Estimates, from a fitted model

Each compound, then its ML-estimated electronic permittivity
Cd2Te2WSe2 8.7
Sn6Tm4B6Se3S18 7.6
AlKH8N4 2.52
Pr2Ge2O7 3.65
BeSiAsP 8.9
Sr2C 8.1
BiLa3O6 4.56
Ti2Sc2S7 9.8
Y4Ge3O12 3.31
BaPb0.9Cu0.1O3 6.2
Tl3Al3Ca10Sr2S18 5.1
LiK3Se2O8 2.46
NdAgF4 2.49
InSbO4 3.93
PtCr2Se4 14.7
CaZr0.4Pr0.6O3 4.08
ZnS0.3Se0.7 5.7
CaCs4Br6 2.67
CsO3Ta 3.85
Al0.56In0.03Ga0.0041B0.4059N 4.08
Mg5N2O10 2.67
BiMn7S12 10.0
InCl3 3.16
Lu4Ge2Se3O7 5.3
RuGd6La2CaO15 4.56
S2TlY 6.7
Na4Cl2O 2.39
Li0.94Na0.06H 3.42
ScB2Bi3O9 4.73
AlCr2NaO8 3.82
CoMnPr2O6 5.6
CoGaO3 5.1